# ML estimates for known or invented materials (not simulated directly)

ML-DFT-r2SCAN run on LaRhC2 [Cc], neutral La vacancy, La-rich finished: formation enthalpy = 4.86 eV
ML-DFT-r2SCAN run on Pd2Sm2O7 [Fd-3m], neutral vacant O site (VO), under oxygen-rich conditions finished: formation enthalpy = 2.46 eV
ML-DFT-r2SCAN run on Ge3O [R32], neutral vacant Ge site (VGe), under germanium-rich conditions finished: formation enthalpy = 1.47 eV
ML-DFT-r2SCAN run on In3Y2N5 [P31m], neutral vacant N site (VN), under nitrogen-rich conditions finished: formation enthalpy = 0.44 eV
ML-r2SCAN+rVV10 run on LiIn3Sb2Te2 [P-4m2], neutral Li vacancy, Li-rich finished: formation enthalpy = 1.94 eV
ML-r2SCAN+rVV10 run on Sn3MoO6 [C2/c], neutral Sn vacancy, Sn-rich finished: formation enthalpy = 2.77 eV
ML-DFT-r2SCAN run on BaGe(AsO4)2 [C2/m], neutral Ba vacancy, Ba-rich finished: formation enthalpy = 12.12 eV
ML-DFT-r2SCAN run on Se3Ge [P-4m2], neutral vacant Ge site (VGe), under germanium-rich conditions finished: formation enthalpy = 1.80 eV
ML-DFT-r2SCAN run on CeCuAgRh [I4], neutral Cu vacancy, Cu-rich finished: formation enthalpy = 0.61 eV
ML-DFT-HSE06 run on GaSiS [R-3m], neutral vacant S site (VS), under sulfur-rich conditions finished: formation enthalpy = 3.49 eV
ML-DFT-r2SCAN run on In2SiTe [I-42d], neutral vacant In site (VIn), under indium-rich conditions finished: formation enthalpy = 2.30 eV
ML-DFT-r2SCAN run on Zr4HgN3 [R-3m], neutral vacant N site (VN), under nitrogen-rich conditions finished: formation enthalpy = 3.66 eV
ML-DFT-r2SCAN run on barium metagermanate (BaGeO3) [Pnma], neutral vacant O site (VO), under oxygen-rich conditions finished: formation enthalpy = 3.57 eV
ML-r2SCAN+U run on MgSrS2 [P6_3/m], neutral vacant S site (VS), under sulfur-rich conditions finished: formation enthalpy = 4.60 eV
ML-r2SCAN+rVV10 run on Cd2TeS [P-4m2], neutral S vacancy, S-rich finished: formation enthalpy = 2.93 eV
ML-DFT-r2SCAN run on TaU4N5 [I4/m], neutral vacant N site (VN), under nitrogen-rich conditions finished: formation enthalpy = 3.92 eV